Within ML-r²SCAN, YbSc3Sn4Au4 (P63/mmc) is found to have a longitudinal sound velocity of 3.7 km s⁻¹.
Within ML-r²SCAN with HSE06 band edges, Y5Sn3 on germanium(100) (remark: this method failed a lab check) is found to have a barrier height ΦBp of 0.3 eV.
Co2Si on ZnO(10-10) was studied in ML-r²SCAN with HSE06 band edges (remark: this method failed a lab check), where its barrier height ΦBp equals 2.6 eV.
Within ML-r²SCAN+rVV10, tetragonal Zn4Se3I2 (I-4m2, #119) is found to have a total magnetic moment per atom of 0.00 μB per atom.
Within ML-r²SCAN+rVV10 shifted to the HSE06 gap, triclinic Fr4Al9In3O20 (P-1, #2) is found to have a birefringence (λ = 589 nm) of 0.015.
arsenopyrite-type RuSbS (at T = 300 K) was studied in ML-r²SCAN, where its lattice thermal conductivity at a grain size of 100 nm equals 9 W/m-K.
orthorhombic Rb2CrOF5 (Cmcm, #63) was studied in ML-HSE06, where its sub-gap reflectivity R equals 0.038.
rhombohedral Sr4GeO6 (R-3c, #167) was studied in ML-r²SCAN shifted to the HSE06 gap, where its photon energy hν at the 10 per micron onset of direct absorption equals 5.6 eV.
Within ML-r²SCAN+rVV10, orthorhombic Ca4Se3Te (Pmmm, #47) is found to have a DOS effective mass md* of the conduction band of 0.7 mₑ.
HfPd2Pt (P4/mmm) was studied in ML-r²SCAN, where its SOC-corrected formation energy equals -1.0 eV per atom.
hexagonal La3IrGa3Ge2 (P-62m, #189) was studied in ML-r²SCAN, where its maximum plasma frequency equals 2.9 eV.
Within ML-r²SCAN, Cs2Li14Pb3O14 (Immm) is found to have a calculated density of 5.3 g/cm3.